Q: What does ML-r²SCAN+rVV10 give for Na9In3S4Cl28 (P3m1)?
A: The me* is 3.9 mₑ.

Q: What does ML-r²SCAN+rVV10 give for Tl4Mo2SBr8F10 (P3)?
A: The me* is 5.9 mₑ.